Machine-learning estimates for possibly hypothetical materials:

| Compound | Space group | Method | Refractive index |
|---|---|---|---|
| V₃Sn₂GeO₁₂ | C2/m, no. 12 | ML-HSE06 | 2.32 |
| TlNi₂GeVO₇ | R3̄, no. 148 | ML-r²SCAN+U and HSE06 | 2.03 |
| LaSb₃S₆ | P2₁/m, no. 11 | ML-HSE06 | 2.90 |
| CuScO2 | P63/mmc | ML-HSE06 | 2.16 |